{"formula": "bilayer CrCuP₂S₆", "xc": "ML-r2SCAN+rVV10", "remark": "this method failed a lab check", "energy per unit area required to separate the layers [J m-2]": 0.268}